Estimated by a model fitted to DFT

cubic BeS (110)/orthorhombic inverse perovskite Sr3SiO (001) interface by ML-estimated r2SCAN+rVV10 → work of separation 0.7 J/m²
F-43m TmNiSb(100) on Pm-3m KMgF3(100) by ML-estimated r2SCAN+rVV10 → work of separation 0.7 J/m²
trigonal MgBe2N2 (0001)/orthorhombic Sr2Ge (100) interface by ML-estimated r2SCAN+rVV10 → work of separation 0.5 J/m²
hexagonal Co (0001)/cubic La2Hf2O7 (110) interface by ML-estimated r2SCAN+rVV10 (remark: this method failed a lab check: work of separation) → work of separation 0.8 J/m²
orthorhombic SrSn (010)/3C-Ag (100) interface by ML-estimated r2SCAN+rVV10 → work of separation 1.2 J/m²
cubic AlP (111)A/scheelite-type CaWO4 (112) interface by ML-estimated r2SCAN+rVV10 → work of separation 0.9 J/m²
cubic Lu2Ti2O7 (100)/rhombohedral BaSiF6 (10-10) interface by ML-estimated r2SCAN+rVV10 → work of separation 0.7 J/m²
I4/mcm Mo2B(001) on Fm-3m La(100) by ML-estimated r2SCAN+rVV10 → work of separation 2.9 J/m²
Ti (0001) bonded to LaOBr (001) by ML-estimated r2SCAN+rVV10 (remark: this method failed a lab check: a work of adhesion's change between two substrates) → work of separation 0.8 J/m²
trigonal Ti3O (10-11)/hexagonal Nb2AlC (0001) interface by ML-estimated r2SCAN+rVV10 → work of separation 4.1 J/m²
orthorhombic ThS2 (100)/orthorhombic Ba2PdF6 (100) interface by ML-estimated r2SCAN+rVV10 → work of separation 1.8 J/m²
Be (0001) bonded to B-terminated YB2 (0001) by ML-estimated r2SCAN+rVV10 (remark: this method has passed no lab check, and failed one on pairs that react) → work of separation 4.3 J/m²